# Properties predicted by machine learning for real and hypothetical materials (not simulated directly)

- non-crystalline Si$_{32.3}$Ta$_{3.6}$O$_{44.8}$N$_{19.2}$: ML-HSE06 (remark: a learned potential made the glass) predicted band gap (tail states included) 3.52 eV
- amorphous Se57Ta30Ba13 oxide: ML-HSE06 (remark: a learned potential made the glass) predicted band gap (tail states included) 4.33 eV